Within ML-r2SCAN meta-GGA, Sn2SrBa [Amm2, #38] is found to have an estimated energy band gap of 0.00 eV. Within ML-r2SCAN+rVV10, PaCe2Cs2S6 [C2/m, #12] is found to have an estimated energy band gap of 0.39 eV. Within ML-r2SCAN+rVV10, ThLi2Se3 [C2/m, #12] is found to have an estimated energy band gap of 2.36 eV. V2NbAs3 [P-6m2, #187] was studied in ML-r2SCAN meta-GGA, where its estimated energy band gap equals 0.00 eV. Within ML-r2SCAN+rVV10, Nb3SbS8 [R3m, #160] is found to have an estimated energy band gap of 0.00 eV. Within ML-r2SCAN meta-GGA, Mg2PtSn [Cmc21] is found to have an estimated energy band gap of 0.00 eV. InVMgO4 [P4122, #91] was studied in ML-r2SCAN+U, where its estimated energy band gap equals 1.36 eV. Ti4Si8Au3 [I4/mmm, #139] was studied in ML-GGA-PBEsol, where its estimated energy band gap equals 0.00 eV. Within ML-r2SCAN meta-GGA, Mg8Ca21Ba3S32 [P63mc, #186] is found to have an estimated energy band gap of 2.92 eV. Zr2AgN3 [P-6m2, #187] was studied in ML-r2SCAN meta-GGA, where its estimated energy band gap equals 1.46 eV. Within ML-r2SCAN meta-GGA, Zn2SrSb2 [C2/m, #12] is found to have an estimated energy band gap of 0.00 eV. Within ML-r2SCAN meta-GGA, C21Se8S4N3 [C2/c, #15] is found to have an estimated energy band gap of 0.00 eV. AmCs2Br4 [I4/mmm, #139] was studied in ML-r2SCAN+rVV10, where its estimated energy band gap equals 0.46 eV. molybdenum oxydichloride [Immm, #71] was studied in ML-r2SCAN+rVV10, where its estimated energy band gap equals 0.00 eV. Within ML-r2SCAN+U, InBiBa2O5 [P21, #4] is found to have an estimated energy band gap of 2.55 eV. Within ML-r2SCAN meta-GGA, Zr3NiC [Cmcm] is found to have an estimated energy band gap of 0.00 eV.